Formula, Symmetry, Case, Theory, Remark, Result
K2Hg2(SO3)Cl4, Cm, -, ML-r2SCAN and HSE06, -, static permittivity 8.4
Ti9Ta3Sn3C8As3, Pm, -, ML-PBEsol, -, shear modulus 79 GPa
h-BN monolayer supported on TaS2, -, -, ML-r2SCAN+rVV10 with HSE06 band edges, this method failed a lab check, electron barrier 3.99 eV
PrInW2N6, "R3, No. 146", (11-20) slab, ML-r²SCAN, -, surface energy 1.37 J/m2